Machine-learning estimates, not calculations

## P$\bar{4}$2$_1$m barium tritelluride (001)/F$\bar{4}$3m beryllium telluride (100) interface
ML-estimated r²SCAN+rVV10 results
work of separation W$_{sep}$: 1.11 J m⁻²

## I4/mcm dinickel boride (211)/F$\bar{4}$3m beryllium selenide (110) interface
ML-estimated r²SCAN+rVV10 results
remark: this method failed a lab check: work of separation
work of separation W$_{sep}$: 1.27 J m⁻²

## P4/nmm zirconium monosulfide (001)/P$\bar{3}$m1 CaCd$_2$P$_2$ (0001) interface
ML-estimated r²SCAN+rVV10 results
remark: this method failed a lab check: work of separation
work of separation W$_{sep}$: 0.62 J m⁻²

## I4/mmm OsAl$_2$ (101)/Immm Li$_2$PdO$_2$ (001) interface
ML-estimated r²SCAN+rVV10 results
work of separation W$_{sep}$: 1.83 J m⁻²

## Pm$\bar{3}$n trivanadium silicide (100)/P$\bar{3}$m1 Ho$_2$O$_2$Se (0001) interface
ML-estimated r²SCAN+rVV10 results
remark: this method failed a lab check: work of separation
work of separation W$_{sep}$: 2.05 J m⁻²

## cadmium (0001)/lanthanum indate (010)
ML-estimated r²SCAN+rVV10 results
remark: this method failed a lab check: a work of adhesion's change between two substrates
work of separation W$_{sep}$: 1.8 J m⁻²

## Fm$\bar{3}$m dirhodium phosphide (100)/P$\bar{4}$3m copper vanadium selenide (100) interface
ML-estimated r²SCAN+rVV10 results
remark: this method failed a lab check: work of separation
work of separation W$_{sep}$: 2.06 J m⁻²

## I41/a ZrGeO4(112) on P-3m1 Hf2N2S(0001)
ML-estimated r²SCAN+rVV10 results
work of separation W$_{sep}$: 2.67 J m⁻²

## Pm$\bar{3}$m ruthenium aluminide (110)/I23 Bi$_{12}$GeO$_{20}$ (110) interface
ML-estimated r²SCAN+rVV10 results
remark: this method failed a lab check: work of separation
work of separation W$_{sep}$: 1.32 J m⁻²

## R$\bar{3}$c gallium oxide (01$\bar{1}$2)/F$\bar{4}$3m beryllium telluride (110) interface
ML-estimated r²SCAN+rVV10 results
work of separation W$_{sep}$: 0.71 J m⁻²

## P6$_3$/mmc Pt$_2$B (0001)/I4/mmm titanium trialuminide (112) interface
ML-estimated r²SCAN+rVV10 results
work of separation W$_{sep}$: 4.1 J m⁻²

## titanium (0001)/B-terminated aluminum diboride (0001)
ML-estimated r²SCAN+rVV10 results
remark: this method has passed no lab check, and failed one on pairs that react
work of separation W$_{sep}$: 6.42 J m⁻²

## CuAu (101)/Si-terminated trivanadium silicide (111)
ML-estimated r²SCAN+rVV10 results
remark: this method has passed no lab check, and failed one on pairs that react
work of separation W$_{sep}$: 3.13 J m⁻²

## P42/n Nb3Si(100) on Fm-3m SrO(100)
ML-estimated r²SCAN+rVV10 results
remark: this method failed a lab check: work of separation
work of separation W$_{sep}$: 1.72 J m⁻²

## Fd-3m Fe3O4(110) on P-43m Cu3NbSe4(110)
ML-estimated r²SCAN+rVV10 results
remark: this method failed a lab check: work of separation
work of separation W$_{sep}$: 1.28 J m⁻²

## Pm-3m HoTl(110) on P6/mmm ThIr5(0001)
ML-estimated r²SCAN+rVV10 results
work of separation W$_{sep}$: 4.25 J m⁻²

## Fm$\bar{3}$m beryllium carbide (111)/Pmn2$_1$ copper selenophosphate (110) interface
ML-estimated r²SCAN+rVV10 results
work of separation W$_{sep}$: 0.55 J m⁻²

## P2$_1$2$_1$2 Pd$_7$Se$_4$ (010)/P$\bar{3}$1c Ti$_3$O (10$\bar{1}$1) interface
ML-estimated r²SCAN+rVV10 results
work of separation W$_{sep}$: 4.61 J m⁻²

## P6$_3$/mmc thulium (10$\bar{1}$0)/I4/mmm Sr$_3$Ti$_2$O$_7$ (001) interface
ML-estimated r²SCAN+rVV10 results
remark: this method failed a lab check: work of separation
work of separation W$_{sep}$: 1.72 J m⁻²

## P3$_1$21 beryllium fluoride (01$\bar{1}$1)/Fm$\bar{3}$m lithium telluride (110) interface
ML-estimated r²SCAN+rVV10 results
work of separation W$_{sep}$: 0.97 J m⁻²

## R$\bar{3}$m sodium azide (11$\bar{2}$0)/I$\bar{4}$2m NiSi$_3$P$_4$ (100) interface
ML-estimated r²SCAN+rVV10 results
work of separation W$_{sep}$: 0.2 J m⁻²

## F$\bar{4}$3m copper(I) iodide (111)A/P6$_3$/mmc molybdenum diselenide (0001) interface
ML-estimated r²SCAN+rVV10 results
work of separation W$_{sep}$: 0.23 J m⁻²

## Fm$\bar{3}$m copper (100)/I$\bar{4}$2d CaGeN$_2$ (001) interface
ML-estimated r²SCAN+rVV10 results
remark: this method failed a lab check: work of separation
work of separation W$_{sep}$: 1.9 J m⁻²

## Fm-3m CdF2(110) on Pca21 Bi2MoO6(120)
ML-estimated r²SCAN+rVV10 results
work of separation W$_{sep}$: 1.03 J m⁻²